Estimates from a network trained on simulations:

Crystal, Space group, Functional, Result
HgOs2N, "P63/mmc, hexagonal", ML-DFT-r2SCAN, Drude plasma frequency calculated with r2SCAN 5.33 eV
Ir2CoTi2Zr, "Pma2, orthorhombic", ML-DFT-r2SCAN, plasma energy 2.61 eV